cubic Ba6Co2Sn in P2_13, cubic
functional: ML-r²SCAN+rVV10
rms Fermi velocity: 1.7 ×10⁵ m/s

tetragonal Al4CoGa in P4/mmm, tetragonal
functional: ML-r2SCAN meta-GGA
rms Fermi velocity: 6.7 ×10⁵ m/s

L21 Co2FeAl (111) grown on ε-GaSe (0001)
functional: ML-r²SCAN+rVV10
shortest distance across: 2.3 Å

orthorhombic MgPtSi in Pnma, orthorhombic
functional: ML-r2SCAN meta-GGA
rms Fermi velocity: 7.3 ×10⁵ m/s